Estimates for ideal, clean interfaces

1. film of aluminum fluoride (0001) [R-3c] on CaMg2Bi2(0001) [P-3m1]: ML-predicted r²SCAN+rVV10 separation work 1.14 J m⁻²
2. film of YGe3(010) [Cmcm] on Bi3Se4(0001) [R-3m]: ML-predicted r²SCAN+rVV10 separation work 2.14 J m⁻²
3. film of MnIr(110) [P4/mmm] on potassium(100) [Im-3m]: ML-predicted r²SCAN+rVV10 separation work 1.3 J m⁻²
4. film of trinickel silicide (100) [Pm-3m] on indium nitride (10-10) [P63mc]: ML-predicted r²SCAN+rVV10 (remark: this method failed a lab check: work of separation) separation work 2.9 J m⁻²
5. film of tantalum arsenide (101) [I41md] on tin(110) [I41/amd]: ML-predicted r²SCAN+rVV10 separation work 1.89 J m⁻²
6. film of dititanium nitride (110) [P42/mnm] on lead sulfide (100) [Fm-3m]: ML-predicted r²SCAN+rVV10 (remark: this method failed a lab check: work of separation) separation work 3.49 J m⁻²
7. film of Ni2In3(10-10) [P-3m1] on dimolybdenum nitride (100) [I41/amd]: ML-predicted r²SCAN+rVV10 separation work 2.64 J m⁻²
8. P-3m1 MgI2(0001) on Pca21 HfO2(100): ML-predicted r²SCAN+rVV10 separation work 0.3 J m⁻²
9. film of Nb3Si2(100) [P4/mbm] on HoRh(110) [Pm-3m]: ML-predicted r²SCAN+rVV10 separation work 3.3 J m⁻²
10. zirconium(0001)/osmium dioxide (110): ML-predicted r²SCAN+rVV10 (remark: this method has passed no lab check, and failed one on pairs that react) ideal work of separation (W_sep) 5.51 J m⁻²
11. cobalt(0001)/aluminum fluoride (10−10): ML-predicted r²SCAN+rVV10 (remark: this method failed a lab check: a work of adhesion's change between two substrates) ideal work of separation (W_sep) 0.72 J m⁻²
12. film of PZT 50/50 (110) [I4mm] [perovskite (100)] on cesium fluoride (100) [Fm-3m]: ML-predicted r²SCAN+rVV10 separation work 1.66 J m⁻²
13. film of tantalum arsenide (001) [I41md] on yttrium tetraboride (001) [P4/mbm]: ML-predicted r²SCAN+rVV10 separation work 3.29 J m⁻²
14. film of Ni3Ge(100) [Pm-3m] on barium trisulfide (001) [P-421m]: ML-predicted r²SCAN+rVV10 (remark: this method failed a lab check: work of separation) separation work 2.97 J m⁻²
15. Fd-3m PrMg2(110) on Cmcm ScGe(001): ML-predicted r²SCAN+rVV10 separation work 1.95 J m⁻²
16. P63/mmc Nb2GaC(0001) on P63/mcm Ti5Si3(0001): ML-predicted r²SCAN+rVV10 separation work 4.15 J m⁻²